Rough figures, taken from calculations and perturbed at random

* hexagonal GaN, nearest-neighbor pair of manganese in place of one gallium atom and carbon on the gallium site: approximate HSE06 binding energy (positive if they attract) (Fermi level at mid-gap) 0.95 eV
* monoclinic HfO2 [P21/c], complex of a V_Hf vacancy and a H_i interstitial: approximate HSE06 (remark: the host may rearrange around v_Hf–H_i(-5); v_Hf–H_i(-5) may not be converged; v_Hf(-4) may not be converged) association energy for v_Hf(-4) + H_i(-1) → v_Hf–H_i(-5) 0.11 eV
* monoclinic Ga2O3, C on O's site next to Zr on Ga's site: approximate HSE06 complex binding energy, C_O(-2) + Zr_Ga(+1) → C_O–Zr_Ga(-1) 1.05 eV
* Hf0.5Zr0.5O2 in hafnia's polar orthorhombic form, with Hf and Zr in alternate (001) planes, complex of F on the O sublattice and one N atom in place of a host O atom at nearest-neighbour separation: approximate HSE06 energy released by the reaction F_O(0) + N_O(-1) → F_O–N_O(-1) -0.28 eV
* hafnon (HfSiO4), nearest-neighbour pair of P occupying one Si site and Si on the Hf sublattice: approximate HSE06 binding energy (positive if they attract) (between neutral defects) 2.43 eV
* InP, -2 state of substitutional Ge on the In sublattice diffusing with a In vacancy, zinc-blende: approximate r2SCAN migration barrier (in all three dimensions) 2.52 eV
* wurtzite ZnO, nearest-neighbour pair of the Cl_O substitutional defect and Sn on the Zn sublattice: approximate HSE06 pair binding energy at total charge +3 -1.25 eV
* diamond-cubic Ge [Fd-3m], first-neighbour pair formed by F at an interstitial site and the Sn_Ge substitutional defect: approximate HSE06 binding energy for Sn_Ge(0) + F_i(-1) → Sn_Ge–F_i(-1) 0.12 eV
* 3C-SiC [F-43m], B substituting for Si paired with C at a Si site: approximate HSE06 binding energy with pair and constituents neutral 0.97 eV
* diamond (C), substitutional Ge on the C site adjacent to Ge substituting for C: approximate HSE06 energy lowering upon pairing, Ge_C(0) + Ge_C(0) → Ge_C–Ge_C(0) -2.59 eV
* InGaZnO4 [P2/m], Al_Ga-F_i pair, an ordered alloy: approximate HSE06 (remark: Al_Ga–F_i can rearrange into a lower defect; F_i can rearrange into a lower defect) association energy for Al_Ga(0) + F_i(+2) → Al_Ga–F_i(+2) 0.42 eV
* wurtzite AlN, Hf_Al substitutional defect as a nearest neighbour of a single Ge atom replacing Al: approximate HSE06 transition level above valence band (-1/-2) 5.09 eV
* diamond cubic Si [Fd-3m], nearest-neighbor pair of interstitial hydrogen and phosphorus in place of one silicon atom: approximate HSE06 ε(+2/0) referenced to the valence band edge -0.19 eV
* LiTaO3, F_O–V_O pair [+1], rhombohedral: approximate HSE06 hopping barrier for long-range diffusion (at least along [1 2 -1]) 1.88 eV
* 2H-WSe2 [P63/mmc], nearest-neighbor pair of a vacant W site and a Mo atom occupying a W site: approximate HSE06 transition level above valence band (0/-1) 0.45 eV
* rutile SnO2, Zn occupying one Sn site directly beside substitutional Zn on the Sn site: approximate HSE06 (remark: the host may rearrange around Zn_Sn–Zn_Sn(-1); the host may rearrange around Zn_Sn–Zn_Sn(-2)) transition level below conduction band (-1/-2) 1.31 eV
* monoclinic ZrO2 [P21/c], Sr replacing a Zr atom beside La on the Zr site: approximate HSE06 binding energy associated with La_Zr(-1) + Sr_Zr(-2) → La_Zr–Sr_Zr(-3) -0.41 eV
* α-Al2O3, nearest-neighbor pair of hafnium substituting for aluminum and chlorine replacing an oxygen atom: approximate HSE06 (+2/+1) level measured from the valence band maximum 5.53 eV
* C-type Y2O3, nearest-neighbour pair of Ge occupying one Y site and substitutional Al on the Y site: approximate HSE06 (remark: the host may rearrange around Al_Y–Ge_Y(+3)) ε(+3/+2) referenced to the valence band edge 0.56 eV
* beta-Si3N4 [P63/m], oxygen atom occupying a nitrogen site: approximate HSE06 (remark: the host may rearrange around O_N(-1)) transition level for +1/-1 relative to the VBM 3.81 eV
* fluorite CaF2, substitutional Sc on the Ca sublattice diffusing with a Ca vacancy with charge -1: approximate HSE06 migration enthalpy (in all three dimensions) 2.46 eV
* La2O3 [P-3m1], interstitial lithium diffusion, hexagonal, charge +1: approximate r2SCAN (remark: The lowest form's or the saddle's largest moves, in the smaller cell and then in HSE06, add up to over 0.8 Å, so HSE06's value is less sure) migration barrier (within the (0 0 1) plane) 0.55 eV
* GeO2, interstitial Cu atoms, q = +1, α-quartz: approximate r2SCAN hopping barrier for long-range diffusion (along [0 0 1]) 0.04 eV
* Cu2O [Pn-3m], 0 state of Si interstitial, cuprite: approximate r2SCAN (remark: The search reached its limit of time before it had tried every likely hop, so a lower path is likelier than usual; The lowest form's or the saddle's largest moves, in the smaller cell and then in HSE06, add up to over 0.8 Å, so HSE06's value is less sure) migration enthalpy (in all three dimensions) 2.35 eV